Machine-learning estimates, not calculations

{"formula": "4H-SiC", "case": "Nb-S pair (Nb_C–S_C)", "xc": "ML-predicted HSE06 hybrid DFT", "binding energy (positive if they attract) (Nb_C(0) + S_C(+1) → Nb_C–S_C(+1)) [eV]": 0.85}
{"formula": "monoclinic HfO2", "sg": "P21/c", "case": "La on Hf's site next to Mo on Hf's site", "xc": "surrogate HSE06 hybrid DFT", "remark": "shallow levels aren't counted", "transition level above valence band (+2/+1) [eV]": 0.35}
{"formula": "corundum (Al2O3)", "case": "S-Y pair (S_O–Y_Al)", "xc": "ML-predicted HSE06 hybrid DFT", "remark": "shallow levels aren't counted", "transition level below conduction band (+4/+2) [eV]": 7.36}
{"formula": "monoclinic ZrO2", "case": "Mg-O pair (Mg_Zr–O_i)", "xc": "estimated HSE06 hybrid DFT", "binding energy (positive if they attract) (Mg_Zr(0) + O_i(+1) → Mg_Zr–O_i(+1)) [eV]": 1.31}
{"formula": "diamond cubic Si", "case": "Ag-Pd pair (Ag_Si–Pd_Si)", "xc": "estimated HSE06 hybrid DFT", "binding energy (positive if they attract) (Ag_Si(0) + Pd_Si(+1) → Ag_Si–Pd_Si(+1)) [eV]": 1.55}
{"formula": "monoclinic ordered Hf0.5Zr0.5O2", "sg": "Pc", "case": "Be-Mg pair (Be_Zr–Mg_Hf), modeled as an ordered alloy", "xc": "ML-HSE06 hybrid DFT", "remark": "shallow levels aren't counted", "transition level above valence band (-1/-2) [eV]": 1.57}